the Al(111)–TeO$_2$(100) interface was studied in ML-r2SCAN+rVV10 with HSE06 band edges, where its Φ$_{Bn}$ equals 1.66 eV. Within ML-DFT (r2SCAN), amorphous Mg-Ta-O (cation ratio Mg:Ta = 54:46) (remark: a learned potential made the glass) is found to have a total dielectric constant (electronic + ionic) of 15.1. Within ML-r2SCAN+rVV10 with HSE06 band edges, a vacant Hf site (Va$_{Hf}$) in sodium magnesium hafnium telluride (Na$_2$MgHfTe$_4$) (P2/m) (at the allowed chemical potentials that minimize its formation energy) (remark: further charges may be stable) is found to have a formation energy for E$_F$ in the middle of the band gap of 1.51 eV. SrCd(SeO$_4$)$_2$ (Imm2) was studied in ML-hybrid DFT (HSE06), where its estimated bandgap energy equals 4.73 eV. Within ML-r2SCAN+rVV10, thallium mercury chloride (TlHgCl$_3$) (C2/m) is found to have an average electron effective mass of 0.81 m_e. F on U's site in K2UO4 (I4/mmm) was studied in ML-DD-RSH-CAM (remark: further charges may be stable), where its charge-state transition level (0/-1) referenced to the VBM equals 2.86 eV. a cubic ThN(100) contact on cubic CdSe(110) was studied in ML-r2SCAN+rVV10 with HSE06 band edges (remark: this method failed a lab check), where its Φ$_{Bn}$ equals -0.22 eV. Within ML-r2SCAN with HSE06 band edges, a vacant O site (Va$_{O}$) in kotoite-type trimagnesium diborate (remark: further charges may be stable) is found to have a charge-state transition level (+1/0) referenced to the VBM of 3.61 eV.